Estimated by a model fitted to DFT

estimated DFT-HSE06 run on alpha-quartz silicon(IV) oxide (#154), Hf_{Si}–As_{Si} pair (remark: shallow levels aren't counted) finished: (1+/1−) transition level above the valence band = 4.12 eV
surrogate DFT-HSE06 run on sapphire (aluminum(III) oxide), In_{Al}–C_{Al} pair (remark: shallow levels aren't counted) finished: (3+/2+) triple donor level above the valence band = 0.2 eV